crystal & method & remark & n-SBH [eV] \\
\hline
Ag(110)/single-layer GaTe & ML-r²SCAN+rVV10 with HSE06 band edges & this method failed a lab check & 0.4 \\
Fe(100)/single-layer MoSSe (S side down) & ML-r²SCAN+rVV10 with HSE06 band edges & this method failed a lab check & 0.5 \\
monolayer PdS2 on Ta2Se & ML-r²SCAN+rVV10 with HSE06 band edges & this method failed a lab check & 0.4 \\
Ga(010)/single-layer GaTe & ML-r²SCAN+rVV10 with HSE06 band edges & this method failed a lab check & 0.7 \\